- monolayer InSe on Sb(0001): ML-r²SCAN+rVV10 unrelaxed W_sep 0.23 J/m²
- HfSe2 monolayer/CoSi2 (111) interface: ML-r²SCAN+rVV10 unrelaxed W_sep 0.53 J/m²
- phosphorene monolayer/Ru (0001) interface: ML-r²SCAN+rVV10 unrelaxed W_sep 3.80 J/m²
- MoSi2N4 monolayer/1T-TaS2 interface: ML-r²SCAN+rVV10 unrelaxed W_sep 0.31 J/m²
- PbI2 monolayer/Ag (111) interface: ML-r²SCAN+rVV10 unrelaxed W_sep 0.40 J/m²
- GaS monolayer/NiSi2 (110) interface: ML-r²SCAN+rVV10 unrelaxed W_sep 0.31 J/m²
- WSe2 monolayer/IrO2 (110) interface: ML-r²SCAN+rVV10 unrelaxed W_sep 0.52 J/m²
- MoSSe monolayer (S side down)/Pb (100) interface: ML-r²SCAN+rVV10 unrelaxed W_sep 0.42 J/m²
- GaSe monolayer/ZrSiSe interface: ML-r²SCAN+rVV10 unrelaxed W_sep 0.26 J/m²
- h-BN monolayer/HfTe2 interface: ML-r²SCAN+rVV10 unrelaxed W_sep 0.25 J/m²
- GaSe monolayer/Sb (01-12) interface: ML-r²SCAN+rVV10 unrelaxed W_sep 0.29 J/m²
- monolayer SnSe on PdTe2: ML-r²SCAN+rVV10 unrelaxed W_sep 0.43 J/m²
- Bi2Te3 monolayer/Ir (100) interface: ML-r²SCAN+rVV10 unrelaxed W_sep 2.86 J/m²
- Sb2Te3 monolayer/Sc (0001) interface: ML-r²SCAN+rVV10 unrelaxed W_sep 4.09 J/m²
- monolayer PtS2 on Os(0001): ML-r²SCAN+rVV10 unrelaxed W_sep 1.91 J/m²
- PdSe2 monolayer/In (101) interface: ML-r²SCAN+rVV10 unrelaxed W_sep 0.63 J/m²
- GeSe monolayer/TiTe2 interface: ML-r²SCAN+rVV10 unrelaxed W_sep 0.33 J/m²
- MoSi2N4 monolayer/Ta2Se interface: ML-r²SCAN+rVV10 unrelaxed W_sep 0.34 J/m²
- arsenene monolayer/Mg (0001) interface: ML-r²SCAN+rVV10 unrelaxed W_sep 0.47 J/m²
- MoSi2N4 monolayer/Cd (10-10) interface: ML-r²SCAN+rVV10 unrelaxed W_sep 0.32 J/m²
- SnO monolayer/Cu3Au (111) interface: ML-r²SCAN+rVV10 unrelaxed W_sep 1.19 J/m²
- monolayer SnS2 on Cd(10-10): ML-r²SCAN+rVV10 unrelaxed W_sep 0.50 J/m²
- MoSi2N4 monolayer/Ru (10-11) interface: ML-r²SCAN+rVV10 unrelaxed W_sep 0.62 J/m²
- GeS monolayer/Ir (111) interface: ML-r²SCAN+rVV10 unrelaxed W_sep 2.16 J/m²